# A fitted model's guesses for materials that may not exist (not first-principles results)

[ML-DFT-r2SCAN] La5YIr3 intermetallic (Cm): ε2^inter(5 eV) = 7.81
[ML-r2SCAN+rVV10] Y4CuS2Se (P2/m): ε2^inter(5 eV) = 5.71
[ML-DFT-r2SCAN] Ag2Mn6Pd (P42/mnm): ε2^inter(5 eV) = 6.13
[ML-DFT-r2SCAN] AgBi intermetallic (Cmcm): ε2^inter(5 eV) = 4.72
[ML-DFT-r2SCAN] PrPdIn intermetallic (P-62m): ε2^inter(5 eV) = 7.15
[ML-DFT-r2SCAN] Y2Rh2Ga (Cmmm): ε2^inter(5 eV) = 7.08
[ML-DFT-r2SCAN] Mg5Ni6Sn intermetallic (Immm): ε2^inter(5 eV) = 6.59
[ML-DFT-r2SCAN] Zr2HfGe (P4/mmm): ε2^inter(5 eV) = 9.9
[ML-DFT-r2SCAN] Sc3PdIn intermetallic (P63/mmc): ε2^inter(5 eV) = 8.5
[ML-DFT-r2SCAN] Sc2Ru2Zn2C (scandium ruthenium zinc carbide) (C2/m): ε2^inter(5 eV) = 8.00
[ML-DFT-r2SCAN] Sr2Cu3ZnGa4 intermetallic (P-4m2): ε2^inter(5 eV) = 5.90
[ML-DFT-r2SCAN] TiCu3Al intermetallic (Cmcm): ε2^inter(5 eV) = 10.4
[ML-DFT-r2SCAN] CaAg3Ga2 intermetallic (Cmmm): ε2^inter(5 eV) = 4.78
[ML-DFT-r2SCAN] AlCr2Co2Sn intermetallic (P4/mmm): ε2^inter(5 eV) = 10.1
[ML-r2SCAN+rVV10] La2Ag3 intermetallic (Immm): ε2^inter(5 eV) = 5.58
[ML-DFT-r2SCAN] Ca5Ba intermetallic (C2/m): ε2^inter(5 eV) = 2.20